A fitted model's guesses:

| Compound | Symmetry | Functional | Predicted energy gap [eV] |
|---|---|---|---|
| Na2BaSi2O6 | No. 4 | ML-HSE | 5.98 |
| Ca2PbO3 | Immm | ML-HSE | 2.71 |
| Tl3Zn4MoN3F7 | No. 6 | ML-HSE | 1.65 |
| TiNbN2 | No. 59 | ML-HSE | 0.00 |